Machine-learning estimates, not calculations

[ML-estimated HSE06] HfSiO4 (space group I41/amd), Y on Si's site next to a vacancy of Si: complex binding energy for Y_Si^- + V_Si^3- ⇌ (Y_Si-V_Si)^4- (positive = bound) = -0.03 eV
[ML-predicted HSE06] wurtzite AlN (space group P63mc), Se on N's site next to Ti on Al's site: complex binding energy for Se_N^+ + Ti_Al^+ ⇌ (Se_N-Ti_Al)^2+ (positive = bound) = -0.43 eV
[ML-predicted HSE06] indium gallium zinc oxide (space group P2/m, monoclinic), Al_Zn-Sr_Ga pair, an ordered alloy (remark: shallow levels aren't counted): transition level ε(2+/+) measured down from the CBM = 2.86 eV
[estimated HSE06] monoclinic hafnium(IV) oxide, N_i-N_i pair: complex binding energy for N_i^0 + N_i^0 ⇌ (N_i-N_i)^0 (positive = bound) = 1.87 eV
[surrogate HSE06] beta-gallium sesquioxide, C_Ga-Cd_Ga pair: complex binding energy for C_Ga^+ + Cd_Ga^+ ⇌ (C_Ga-Cd_Ga)^2+ (positive = bound) = 0.87 eV
[surrogate HSE06] h-boron nitride (space group P63/mmc, hexagonal), V_N-Co_i pair (remark: shallow levels aren't counted): transition level ε(-/2-) measured from the VBM = 5.49 eV
[estimated HSE06] alpha-aluminum(III) oxide (space group R-3c, rhombohedral), Sc_Al-Y_Al pair: complex binding energy for neutral pair from neutral constituents (positive = bound) = 0.11 eV
[estimated HSE06] rutile tin(IV) oxide (space group P42/mnm, tetragonal), Li_Sn-Si_Sn pair: complex binding energy for Li_Sn^0 + Si_Sn^0 ⇌ (Li_Sn-Si_Sn)^0 (positive = bound) = 1.11 eV